| Formula | Symmetry | System | Theory | Remark | Result |
|---|---|---|---|---|---|
| Cc Cu2SiSe3(010) on Fd-3m C(110), fit 2 | - | - | ML-r2SCAN+rVV10 with HSE06 band edges | - | valence-band offset (Cu2SiSe3 minus C) 0.63 eV |
| BeO(0001)A (P6_3mc) with a Ca(111) (Fm-3m) overlayer | - | - | ML-r2SCAN+rVV10 with HSE06 band edges | this method failed a lab check | φBn 3.93 eV |
| C14H14Cl2N4O4 | P2_1/c, #14 | - | ML-r2SCAN+rVV10 | - | electron effective mass 5.8 m0 |
| YCr2SbO8 | P2_1, #4 | - | ML-r2SCAN+U | - | electron effective mass 6.9 m0 |
| amorphous SiO2/HfO2 with a mixed-oxide dipole layer (50% Ga, 50% Ho) | - | - | ML-r2SCAN meta-GGA | a learned potential made the glass; this method failed a lab check; the HfO2 is largely crystalline | Vth shift -0.146 V |
| a-Tl0.6Al0.4O1.5/3C-SiC | - | - | ML-r2SCAN with hybrid band edges | a learned potential made the glass; this method failed a lab check | electron injection barrier 0.82 eV |
| amorphous Nb88Sr12 oxynitride with 81% N | - | - | ML-r2SCAN+rVV10 | a learned potential made the glass | modulus of elasticity 122 GPa |
| hafnium (Hf) | P6_3/mmc, #194 | dilute limit of Mn doping | ML-r2SCAN meta-GGA | - | E_sol relative to the pure solute element 0.42 eV |
| CsKY2SeS3 | P3m1, #156 | - | ML-HSE06 hybrid DFT | - | estimated band gap 2.83 eV |
| AgMg(110) bonded to WO3(−101) | - | - | ML-r2SCAN+rVV10 with HSE06 band edges | - | φBn -0.04 eV |
| BaZnGaSi7N11 | P2_1/c, #14 | (100) face | ML-r2SCAN meta-GGA | - | E_surf 1.46 J/m2 |
| Ge3PdO | Cmcm, #63 | - | ML-DFT-LDA | - | bulk modulus B 105 GPa |
| interface between Ta3B4 and Si(100), with interfacial Te | - | - | ML-r2SCAN meta-GGA | - | interfacial energy γ 1.77 J/m2 |
| HfPoSe4 | P2/m, #10 | - | ML-r2SCAN and r2SCAN+rVV10 | - | static k value 47.6 |
| Mg3AlO6 | R3 | - | ML-r2SCANh | - | estimated band gap 2.40 eV |
| glassy GeSeS (atomic ratio Ge:Se:S = 48:5:47) | - | - | ML-r2SCAN+D3 | a learned potential made the glass | formation energy -0.18 eV atom⁻¹ |